At the ML-r2SCAN+rVV10 level, Rb2NaRuBr6 (space group C2/m, #12) shows a hole effective mass m_p* of 6.6 m₀.
According to ML-r2SCAN+rVV10, cubic LaPt2(111)/cubic germanium(111) (remark: this method failed a lab check) has a W_sep of 2.65 J m-2.
At the ML-DFT-r2SCAN level, Y16HfTi3N20 (space group Pm) shows an estimated band gap of 0.00 eV.
At the ML-DFT-r2SCAN level, Mo in dilute solid solution in fcc Pt shows a solution energy referenced to the solute's elemental chemical potential of -1.81 eV.
According to ML-DFT-r2SCAN, a neutral P vacancy in MnFe3PPd8 (space group I4/mmm) (P-rich) has a formation energy E_f of 2.28 eV.
According to ML-r2SCAN+rVV10, rhombohedral cadmium chloride (0001)/rhombohedral alumina(01-12), coincidence cell 2 (remark: this method failed a lab check) has a W_sep of 0.31 J m-2.
According to ML-DFT-PBEsol, Hf4SnC2 (space group Cmcm) has a bulk resistivity at room temperature of 31.2 μΩ-cm.
According to ML-DFT-r2SCAN, the interchange of one Ca atom and one Ga atom in Ca2AgGaN (space group P21/m, #11) (charge: 0) has a formation energy of a pair of neighbouring anti-site defects of 2.15 eV.
At the ML-r2SCAN+rVV10 level, bilayer Sr2CuO2Cl2 (remark: this method failed a lab check) shows a work of separation W_sep of 0.332 J m-2.
According to ML-DFT-r2SCAN, Ti2Fe6NiSi3 (space group Ibam) has a K_0 of 187 GPa.
At the ML-r2SCAN with HSE06 band edges level, the germanium(110)–iron monostannide interface (remark: this method failed a lab check) shows an n-type SBH of 0.54 eV.
At the ML-DFT-HSE06 level, a Tl2Zr3OF12(10-14) slab (space group R-3m, #166) (from the bulk band edges) shows an ionisation energy of 8.49 eV.
According to ML-DFT-r2SCAN, a Ti3N4(21-30) slab (space group P63/m, #176) has an ionisation energy of 5.47 eV.
According to ML-r2SCAN+rVV10, La2O3-In2O3-WO3-SnO2 glass (molar ratio 44.3:19.7:26.2:9.8) (remark: a learned potential made the glass) has a mass density (ρ) of 6.58 g/cm³.
At the ML-r2SCAN+rVV10 with HSE06 band edges level, monolayer WSSe (S side down) on TiC(100) (remark: this method failed a lab check) shows an n-type SBH of 0.58 eV.
At the ML-DFT-r2SCAN level, Hf3Ni4Sb4 (space group I-42m) shows a direction-averaged coefficient of linear thermal expansion (CLTE) at 300 K of 8.3 ppm/°C.
According to ML-r2SCAN+rVV10, hexagonal titanium diboride (10-12)/tetragonal dimolybdenum boride (001) (remark: this method failed a lab check) has a W_sep of 5.49 J m-2.
At the ML-r2SCAN with HSE06 band edges level, the AlGaN2(000-1)–Hf2Ni interface (remark: this method failed a lab check) shows an n-type SBH of 1.35 eV.
At the ML-DFT-r2SCAN level, a TaW3(110) slab (space group P4/mmm, #123) shows a surface energy σ of 3.46 J m-2.
At the ML-r2SCAN, from the Fermi surface level, GaRuO4 (space group Cmmm, #65) shows a direction-averaged plasma frequency of 0.94 eV.
At the ML-r2SCAN+rVV10 with HSE06 band edges level, cubic magnesium aluminate (110) contacted by cubic copper(100) (remark: this method failed a lab check) shows an n-type SBH of 3.34 eV.
At the ML-DFT-r2SCAN level, Ca3V21Ga3Ge2 (space group P-3m1) shows a modulus of rigidity of 44.9 GPa.
According to ML-r2SCAN+rVV10, Ba0.81Zr0.19O0.94N0.17 glass (remark: a learned potential made the glass) has a ΔE_form of -2.75 eV atom⁻¹.
At the ML-DFT-r2SCAN level, non-crystalline Hf55Ni40Mo5 (remark: a learned potential made the glass) shows a ΔE_form of -0.25 eV atom⁻¹.
At the ML-r2SCAN with HSE06 band edges level, the O self-interstitial in Nb3VO10 (space group P-4, #81) (remark: further charges may be stable) shows a (+/0) level relative to the valence band maximum of 1.75 eV.
At the ML-HSE06 with spin–orbit coupling level, the indium phosphide/Ga0.3125Al0.6875Sb heterojunction, coherently strained to (001)-oriented In0.9375Ga0.0625P (remark: this method failed a lab check) shows a valence band offset of InP with respect to Al0.6875Ga0.3125Sb of -1.06 eV.
According to ML-DFT-r2SCAN, HfTi4N5 (space group I4/m) has a modulus of rigidity of 187 GPa.
At the ML-DFT-r2SCAN level, LaCoSe3 (space group Pnma, #62) (remark: without LO-TO splitting) shows a highest-frequency Γ mode without LO–TO splitting of 259 cm-1.
At the ML-DFT-r2SCAN level, TiRe4N3 (space group P-6m2, #187) shows a K_0 of 366 GPa.
According to ML-DFT-HSE06, the (001) surface of ZnCrF3 (space group P-1) (from the bulk band edges) has an ionisation energy of 5.27 eV.
According to ML-HSE06 with spin–orbit coupling, the zinc telluride/Zn0.1875Mg0.8125Se0.5Te0.5 heterojunction, coherently strained to (001)-oriented InP (remark: this method failed a lab check) has a conduction band offset of Zn0.1875Mg0.8125Se0.5Te0.5 with respect to ZnTe of -0.32 eV.
According to ML-r2SCAN+rVV10, Si0.84Ca0.16O0.98N0.57 glass (remark: a learned potential made the glass) has a ΔE_form of -2.27 eV atom⁻¹.